Estimates for ideal, clean interfaces

VH2 (110)/Ta2B (001) | ML-r²SCAN+rVV10 | work of separation: 3.8 J/m²
Ta-terminated TaN (10−11) (tungsten carbide structure)–Pt (001) interface | ML-r²SCAN+rVV10 (remark: this method has passed no lab check, and failed one on pairs that react) | work of separation: 5.8 J/m²
WB2 (0001)/SrBiO3 (011) | ML-r²SCAN+rVV10 (remark: this method failed a lab check: work of separation) | work of separation: 3.2 J/m²
LaCuOSe (102)/tetragonal PbTiO3 (100) | ML-r²SCAN+rVV10 | work of separation: 1.4 J/m²
Ir (100)/Pd7Se2 (100) | ML-r²SCAN+rVV10 | work of separation: 3.8 J/m²
PtSb (10-10)/Ta (110) | ML-r²SCAN+rVV10 | work of separation: 3.2 J/m²
TaN (10-10) [P-6m2]/V2AlC (0001) | ML-r²SCAN+rVV10 | work of separation: 4.7 J/m²
YCu5 (0001)/FeAl3Si2 (001) | ML-r²SCAN+rVV10 | work of separation: 3.4 J/m²
Nb2AlC (0001)/NiSi2 (110) | ML-r²SCAN+rVV10 | work of separation: 4.4 J/m²
Pbcn Mo2C(010) on Im-3m W(100) | ML-r²SCAN+rVV10 | work of separation: 5.5 J/m²
Fm-3m Ag(110) on I4/m Hf5Te4(110) | ML-r²SCAN+rVV10 | work of separation: 1.3 J/m²
Nb6C5 (11-1)/PtSi (100) | ML-r²SCAN+rVV10 | work of separation: 3.5 J/m²